# Properties predicted by machine learning for possibly hypothetical materials (not simulated directly)

GaAs/In0.75Ga0.25P on Al0.9375Ga0.0625As(001) | ML-HSE06 with spin–orbit coupling (remark: this method failed a lab check) | hole barrier from the first layer into the second 0.38 eV
MgNiIrZn (F-43m) | ML-r²SCAN | plasma frequency 5.85 eV
Cs2PtF6 (P42/mnm) | ML-r²SCAN | static dielectric constant 5.14
film of hexagonal GaS(0001) on monoclinic ZnV₂O₆(001), lattice match 2 | ML-r2SCAN+rVV10 with HSE06 band edges | valence offset (film less substrate) 1.47 eV
Ba₃BeNiH₉ (I4mm) | ML-r2SCANh | estimated band gap 0.88 eV
amorphous Si₀.₆₇Na₀.₂P₀.₀₈Ba₀.₀₅O₁.₆₉ | ML-r2SCAN with HSE06's shift (remark: a learned potential made the glass; this method failed a lab check) | estimated Tauc gap 6.53 eV
YAu3S3 (Pccm) | ML-r2SCAN+rVV10 | electron effective mass 0.45 electron masses
Mg₂GaCrN₄ (Pmn2₁) | ML-r²SCAN | electron effective mass 2.56 electron masses